Properties predicted by machine learning for real and hypothetical materials (not simulated directly).

| Formula | Symmetry | Functional | Energetic preference for ferromagnetism over the lowest-lying alternative ordering [meV per magnetic atom] |
|---|---|---|---|
| NiFe4W3O16 | C2 | ML-r2SCAN+U | -84 |
| ReNiB3Ru3 | P-62m | ML-r2SCAN | -1 |
| Fe16Ge3Mo2C2 | Pmmm | ML-r2SCAN | 16 |
| Cs2Zn4AgRuF14 | P-31c | ML-r2SCAN | 0 |
| Cr2Ga2Si3 | C2/m | ML-r2SCAN | -21 |
| Na3V2NiOsO9 | Pmma | ML-r2SCAN+U | -22 |
| VCoMg2 | I4/mmm | ML-r2SCAN | -42 |
| VF2 | P42/mnm | ML-r2SCAN | -34 |